Values estimated by a neural network for possibly hypothetical materials.

| Crystal | Space group | Theory | Remark | Result |
|---|---|---|---|---|
| ZnSnP2(100)/Ba3TiS5(001) interface | - | ML-r2SCAN+rVV10 | this method failed a lab check | work of separation 0.84 J/m² |
| Li4Pb (100) surface | I4/m, tetragonal | ML-r2SCAN+rVV10 | - | work function 2.87 eV |
| N2V2Zr (20-21) surface | P63/mmc, hexagonal | ML-PBEsol | - | work function 3.60 eV |
| Sc6Fe2Ni10Rh9 | Pmn21 | ML-r2SCAN | - | estimated band gap 0.00 eV |